These calculated values have been blurred a little, so none is exact

[approximate HSE06 hybrid DFT] monoclinic gallium(III) oxide, gallium vacancy complexed with a sulfur-on-oxygen substitution (V_Ga–S_O) (remark: S_O–v_Ga can rearrange into a lower defect): (−3/−1) level relative to the valence band maximum = 3.29 eV
[approximate HSE06 hybrid DFT] 2H-MoS2 (P63/mmc), W on Mo's site next to a vacancy of S: (−1/0) level's depth below the conduction band minimum = 0.16 eV
[approximate HSE06 hybrid DFT] w-aluminum nitride, nitrogen vacancy complexed with a scandium-on-aluminum substitution (V_N–Sc_Al): (−1/0) level relative to the valence band maximum = 4.51 eV
[approximate HSE06 hybrid DFT] diamond cubic silicon (Fd-3m), iron interstitial complexed with a substitutional gallium atom (Fe_i–Ga_Si): binding energy of the complex for neutral pair from neutral constituents (> 0 is attractive) = 1.3 eV
[approximate HSE06 hybrid DFT] bixbyite yttria, yttrium vacancy complexed with a hafnium-on-yttrium substitution (V_Y–Hf_Y) (remark: the host may rearrange around Hf_Y–v_Y(+1)): (−2/+1) level relative to the valence band maximum = 1.89 eV
[approximate HSE06 hybrid DFT] theta-aluminum oxide (C2/m), fluorine-on-oxygen substitution complexed with a fluorine-on-oxygen substitution (F_O–F_O): binding energy of the complex for F_O^-1 + F_O^-1 → (F_O-F_O)^-2 (> 0 is attractive) = 0.55 eV
[approximate r2SCAN meta-GGA] fcc elemental silver, vacancy-mediated cobalt diffusion on the silver sublattice: migration barrier for 3D diffusion = 0.94 eV
[approximate HSE06 hybrid DFT] α-quartz silicon dioxide (P3221), magnesium-on-silicon substitution complexed with an arsenic-on-silicon substitution (Mg_Si–As_Si): binding energy of the complex for As_Si^+1 + Mg_Si^-2 → (As_Si-Mg_Si)^-1 (> 0 is attractive) = 2.48 eV